These calculated values have been blurred a little, so none is exact

Formula  Symmetry  System  Method  Remark  Result
monoclinic hafnium oxide  -  Al_Hf–Li_i complex  approximate hybrid DFT (HSE06)  some electrons of Al_Hf–Li_i(-1) may be the host's own  binding energy E_b for Al_Hf^{-} + Li_i^{0} -> (Al_Hf–Li_i)^{-} (isolated defects minus complex) 0.97 eV
B4 zinc oxide  -  Ga_Zn–S_O complex  approximate hybrid DFT (HSE06)  -  binding energy E_b for Ga_Zn^{+} + S_O^{0} -> (Ga_Zn–S_O)^{+} (isolated defects minus complex) -0.2 eV
wurtzite aluminum nitride  -  Mg_Al–Sc_Al complex  approximate hybrid DFT (HSE06)  -  binding energy E_b for p-type limit, E_F = E_v (isolated defects minus complex) 0.13 eV
silicon-I  -  Au_Si–F_i complex  approximate hybrid DFT (HSE06)  -  binding energy E_b for Au_Si^{+} + F_i^{+} -> (Au_Si–F_i)^{2+} (isolated defects minus complex) 0.61 eV
hexagonal La2O3  P-3m1  N on O's site next to Zr on La's site  approximate hybrid DFT (HSE06)  a level of Zr_La(0) may be missing  binding energy E_b for neutral pair from neutral constituents (isolated defects minus complex) 2.84 eV
cubic scandium oxide  Ia-3  Mg_Sc–Mg_Sc complex  approximate hybrid DFT (HSE06)  -  binding energy E_b for Mg_Sc^{-} + Mg_Sc^{-} -> (Mg_Sc–Mg_Sc)^{2-} (isolated defects minus complex) -0.28 eV
zinc-blende SiGe  -  F_i–F_i complex, alloy in an ordered configuration  approximate hybrid DFT (HSE06)  F_i–F_i(0) can rearrange into a lower defect; F_i(+1) can rearrange into a lower defect; F_i can rearrange into a lower defect  binding energy E_b for p-type limit, E_F = E_v (isolated defects minus complex) 0.4 eV
rhombohedral perovskite lanthanum aluminate  -  F_O–V_Al complex  approximate hybrid DFT (HSE06)  the host may rearrange around F_O–v_Al(0)  binding energy E_b for neutral pair from neutral constituents (isolated defects minus complex) 4.88 eV
h-boron nitride  P63/mmc  O_N–H_i complex  approximate hybrid DFT (HSE06)  -  binding energy E_b for E_F = E_v + E_g/2 (isolated defects minus complex) 1.12 eV
α-quartz silica  P3221  Mg_Si–N_O complex  approximate hybrid DFT (HSE06)  Mg_Si–N_O can rearrange into a lower defect  binding energy E_b for E_F = E_v + E_g/2 (isolated defects minus complex) 0.34 eV
rutile germanium dioxide  -  Al_Ge–V_O complex  approximate hybrid DFT (HSE06)  -  binding energy E_b for Al_Ge^{-} + V_O^{2+} -> (Al_Ge–V_O)^{+} (isolated defects minus complex) 1.32 eV
HZO (HfZrO4)  Pc  Ti_Hf–Y_Zr complex, alloy in an ordered configuration  approximate hybrid DFT (HSE06)  the host may rearrange around Ti_Hf–Y_Zr(+1)  binding energy E_b for Ti_Hf^{+} + Y_Zr^{0} -> (Ti_Hf–Y_Zr)^{+} (isolated defects minus complex) 0.27 eV